1. Co2Cu [P-3m1]: ML-HSE06 hybrid DFT predicted energy band gap 0.00 eV
2. Rb4Ge4Sb3AuCl24 [P312]: ML-HSE06 hybrid DFT predicted energy band gap 3.25 eV
3. Mg2MnWO6 [No. 14]: ML-HSE06 hybrid DFT predicted energy band gap 2.81 eV
4. Rb2AgRhBr6 [No. 164]: ML-HSE06 hybrid DFT predicted energy band gap 2.38 eV
5. LiPS [No. 129]: ML-HSE06 hybrid DFT predicted energy band gap 1.38 eV
6. InSb3(AsO4)6 [No. 7]: ML-HSE06 hybrid DFT predicted energy band gap 4.00 eV
7. ZnSn2SiO5 [No. 1]: ML-HSE06 hybrid DFT predicted energy band gap 2.62 eV
8. Pb2ZnO2Cl2 [No. 7]: ML-HSE06 hybrid DFT predicted energy band gap 3.90 eV
9. BiAl2SbO6 [P-4]: ML-HSE06 hybrid DFT predicted energy band gap 3.66 eV
10. Ba2YCu5S6 [Cmme]: ML-HSE06 hybrid DFT predicted energy band gap 1.99 eV
11. C6H4BrIO [P21/c]: ML-HSE06 hybrid DFT predicted energy band gap 3.79 eV
12. CaY2Au6 [No. 191]: ML-HSE06 hybrid DFT predicted energy band gap 0.00 eV
13. Ba2CsNb3O10 [No. 119]: ML-HSE06 hybrid DFT predicted energy band gap 2.88 eV
14. C12H17BrFNO [P21]: ML-HSE06 hybrid DFT predicted energy band gap 5.19 eV
15. C23H18Ag2N12 [No. 1]: ML-HSE06 hybrid DFT predicted energy band gap 3.61 eV
16. Cs2CaGeS4 [No. 70]: ML-HSE06 hybrid DFT predicted energy band gap 3.85 eV
17. BiAsSe2S [R3]: ML-HSE06+D3 predicted energy band gap 1.19 eV
18. La2S [No. 164]: ML-HSE06 hybrid DFT predicted energy band gap 0.00 eV
19. Ca4ZnNi5O13 [P-1]: ML-HSE06 hybrid DFT predicted energy band gap 1.97 eV
20. TlBeCl3 [No. 160]: ML-HSE06 hybrid DFT predicted energy band gap 5.29 eV
21. ZrTe2O8 [No. 198]: ML-HSE06 hybrid DFT predicted energy band gap 4.10 eV
22. Li5Mo7N12 [No. 6]: ML-HSE06 hybrid DFT predicted energy band gap 0.00 eV
23. Ba4P3 [No. 55]: ML-HSE06 hybrid DFT predicted energy band gap 1.22 eV
24. C20H14O2 [No. 2]: ML-HSE06 hybrid DFT predicted energy band gap 3.02 eV